According to ML-r²SCAN, K$_{2}$Ca$_{2}$WO$_{6}$ [C2/m, #12] has an effective hole mass of 5 m₀.

At the ML-r²SCAN level, MoO$_{2}$F$_{2}$ (molybdenum difluoride dioxide) [Cmcm, #63] shows an effective hole mass of 2.2 m₀.

At the ML-HSE06 with spin-orbit coupling where it matters, averaged at 300 K, over all directions level, Sr$_{5}$Mg$_{5}$Ag$_{4}$Sb$_{8}$ [P$\bar{6}$, #174] shows an average effective mass of holes with the HSE06 hybrid functional of 0.24 m₀.

At the ML-HSE06 with spin-orbit coupling where it matters, averaged at 300 K, over all directions level, SrPtH$_{3}$ [C2/c, #15] shows an average effective mass of holes with the HSE06 hybrid functional of 0.9 m₀.

According to ML-r²SCAN, MgZrPt$_{2}$Te$_{2}$ [I$\bar{4}$2d, #122] has an effective hole mass of 0.3 m₀.

At the ML-r2SCAN+U level, Pu2Sc4U3Ti6O30 [P212121] shows an effective hole mass of 29 m₀.

At the ML-r²SCAN level, BaTiGe$_{3}$O$_{9}$ [P$\bar{6}$c2, #188] shows an effective hole mass of 3 m₀.

According to ML-r2SCAN+rVV10, C$_{4}$H$_{4}$CdF$_{2}$N$_{6}$ [P$\bar{1}$, #2] has an effective hole mass of 8 m₀.

According to ML-HSE06 with spin-orbit coupling where it matters, averaged at 300 K, over all directions, Zn$_{2}$Cd$_{8}$Ag$_{4}$Te$_{11}$S [Pnma, #62] has an average effective mass of holes with the HSE06 hybrid functional of 0.6 m₀.

According to ML-r²SCAN, Bi$_{8}$Sb$_{4}$Te$_{9}$S$_{9}$ [P2$_{1}$/c, #14] has an effective hole mass of 0.5 m₀.

At the ML-r2SCAN+rVV10 level, C$_{18}$H$_{12}$Br$_{2}$O$_{2}$ [P2$_{1}$, #4] shows an effective hole mass of 6 m₀.

At the ML-r2SCAN+rVV10 level, Fr4InBr5 [I4] shows an effective hole mass of 2.0 m₀.